Estimates for ideal, clean interfaces

Pm-3m FeRh(100) grown on Ia-3 AgSbF6(100)
functional: ML-r²SCAN+rVV10
remark: this method failed a lab check: work of separation
work of separation (WoS): 2.66 J m-2

Cmcm YSi(010) grown on Cmcm CaAg(010)
functional: ML-r²SCAN+rVV10
work of separation (WoS): 1.08 J m-2

Pt3Sn(111) on a B-terminated MgB2(10−14) substrate
functional: ML-r²SCAN+rVV10
remark: this method has passed no lab check, and failed one on pairs that react
interfacial cleavage energy: 2.98 J m-2

Fm-3m YSe(100) grown on I4/mmm Ba2ZnN2(110)
functional: ML-r²SCAN+rVV10
remark: this method failed a lab check: work of separation
work of separation (WoS): 1.13 J m-2

Pm-3m TbMg(100) on I-42d CuAlSe2(110)
functional: ML-r²SCAN+rVV10
remark: this method failed a lab check: work of separation
work of separation (WoS): 2.24 J m-2

I-42d CuInSe2(110) on P-4m2 AlGaAs2(112) [zincblende (110)]
functional: ML-r²SCAN+rVV10
work of separation (WoS): 1.44 J m-2

P2_1/m TaSe3(001) grown on P6_3/mmc Pm(0001)
functional: ML-r²SCAN+rVV10
work of separation (WoS): 2.49 J m-2

Amm2 BaTiO3(010) on Cmce BaSiN2(010)
functional: ML-r²SCAN+rVV10
work of separation (WoS): 0.59 J m-2

Pm-3m YMg(100) grown on Pm-3m ScPd3(110)
functional: ML-r²SCAN+rVV10
work of separation (WoS): 4.13 J m-2

Pna2_1 MgGeN2(010) grown on I4_1/a CaWO4(001)
functional: ML-r²SCAN+rVV10
work of separation (WoS): 1.87 J m-2

I4/mmm TiGa3(001) grown on Fd-3m Ca2Ta2O7(100)
functional: ML-r²SCAN+rVV10
remark: this method failed a lab check: work of separation
work of separation (WoS): 0.96 J m-2

P2_1/m Ir4Si5(001) grown on P4/nmm LaOF(101)
functional: ML-r²SCAN+rVV10
remark: this method failed a lab check: work of separation
work of separation (WoS): 1.58 J m-2

P63/mmc Zn(0001) on Fddd InOF(011)
functional: ML-r²SCAN+rVV10
remark: this method failed a lab check: work of separation
work of separation (WoS): 0.72 J m-2

P3_121 IrGe4(0001) grown on P6_3/mmc K3Sb(0001)
functional: ML-r²SCAN+rVV10
remark: this method failed a lab check: work of separation
work of separation (WoS): 1.18 J m-2

P4/mmm CuAu(001) on R3m InSe(0001)
functional: ML-r²SCAN+rVV10
remark: this method failed a lab check: work of separation
work of separation (WoS): 0.99 J m-2

Pnma SrZnO2(001) on P42/mnm SnO2(101)
functional: ML-r²SCAN+rVV10
work of separation (WoS): 2.28 J m-2

F-43m CuI(110) grown on Fm-3m SnF3(100)
functional: ML-r²SCAN+rVV10
work of separation (WoS): 0.26 J m-2

Zn(0001) on an AlN(11−20) substrate
functional: ML-r²SCAN+rVV10
remark: this method failed its lab check
interfacial cleavage energy: 1.27 J m-2

Pnma PtSi(100) on P42/mnm Ti2N(210)
functional: ML-r²SCAN+rVV10
work of separation (WoS): 3.85 J m-2

P6_3/mmc Be(10-11) grown on P-62m CaAgAs(10-10)
functional: ML-r²SCAN+rVV10
remark: this method failed a lab check: work of separation
work of separation (WoS): 1.97 J m-2

Fm-3m Co2MnAl(111) grown on P6_3/mmc Hf2S(0001)
functional: ML-r²SCAN+rVV10
work of separation (WoS): 4.69 J m-2

R-3m CdCl2(0001) grown on Fm-3m Cs2TeBr6(111)
functional: ML-r²SCAN+rVV10
work of separation (WoS): 0.2 J m-2

P6/mmm YSi2(10-10) grown on R-3c AlF3(11-20)
functional: ML-r²SCAN+rVV10
remark: this method failed a lab check: work of separation
work of separation (WoS): 0.48 J m-2

P6_3/mmc Nd(0001) grown on Cmcm CaAg(111)
functional: ML-r²SCAN+rVV10
work of separation (WoS): 1.44 J m-2

Cmc2_1 K2S3(110) grown on Pnma Li3PO4(100)
functional: ML-r²SCAN+rVV10
work of separation (WoS): 0.32 J m-2

Pm-3m HoMg(110) grown on Pnnm Zr2Se(100)
functional: ML-r²SCAN+rVV10
work of separation (WoS): 1.78 J m-2

Pm-3m HfRu(100) on I-42m Cu2CdGeTe4(001)
functional: ML-r²SCAN+rVV10
remark: this method failed a lab check: work of separation
work of separation (WoS): 2.82 J m-2

Pm-3m VRh3(100) grown on Ibam V6Si5(010)
functional: ML-r²SCAN+rVV10
work of separation (WoS): 4.92 J m-2

Pnma Ni2Si(001) grown on Pm-3m LaSn3(100)
functional: ML-r²SCAN+rVV10
work of separation (WoS): 2.56 J m-2

P4_2/mnm MgTa2O6(100) grown on Fm-3m Rb2O(100)
functional: ML-r²SCAN+rVV10
work of separation (WoS): 0.58 J m-2

P2_1/c Ba3P14(010) grown on P6_3mc GaN(10-10)
functional: ML-r²SCAN+rVV10
work of separation (WoS): 0.95 J m-2

R3m NiS(02-21) grown on P6_3/m Ti3Se4(10-10)
functional: ML-r²SCAN+rVV10
work of separation (WoS): 1.79 J m-2